Calculated results with some random noise added

According to approximate hybrid DFT (HSE06), the Si–Ti complex (Si_{Zr}–Ti_{Zr}) in m-ZrO2 (remark: the host may rearrange around Si_Zr–Ti_Zr(+2)) has a transition level below conduction band (+2/+1) of 4.9 eV.

According to approximate hybrid DFT (HSE06), P on Si's site next to a vacancy of N in β-Si3N4 (space group P63/m) (remark: P_Si–v_N can rearrange into a lower defect) has a transition level below conduction band (0/-3) of 2.03 eV.

According to approximate hybrid DFT (HSE06), S on O's site next to interstitial Li in beta-Ga2O3 (space group C2/m) (remark: S_O–Li_i(+5) may not be converged) has a transition level below conduction band (+5/+3) of 3.58 eV.

According to approximate hybrid DFT (HSE06), the Al–La complex (Al_{Si}–La_{Zr}) in tetragonal ZrSiO4 (space group I4_1/amd) (remark: Al_Si–La_Zr(+2) can rearrange into a lower defect; the host may rearrange around Al_Si–La_Zr(+2); the host may rearrange around Al_Si–La_Zr(+1)) has a transition level below conduction band (+2/+1) of 6.09 eV.

At the approximate hybrid DFT (HSE06) level, the Fe–P complex (Fe_{Ga}–P_{N}) in GaN shows a transition level below conduction band (0/-1) of 0.7 eV.

According to approximate hybrid DFT (HSE06), the Au–Ge complex (Au_{Si}–Ge_{Si}) in Si has a transition level below conduction band (+1/0) of 0.19 eV.

At the approximate hybrid DFT (HSE06) level, F on C's site next to P on C's site in 4H-SiC (space group P63mc) (remark: F_C–P_C(+4) may not be converged) shows a transition level below conduction band (+4/+2) of 3.2 eV.

According to approximate hybrid DFT (HSE06), F on O's site next to interstitial H in cubic Y2O3 (space group Ia-3) has a transition level below conduction band (+2/0) of 2.51 eV.